Task: estimate the ML-DFT (r2SCAN) result for BaRh3C (Pm-3m).
Answer: interband part of Im ε(ω) at a photon energy of 0.75 eV 12.8